* Ta4ReSi2As (I4/mcm), (100) surface: ML-r2SCAN meta-GGA surface energy 2.02 J/m²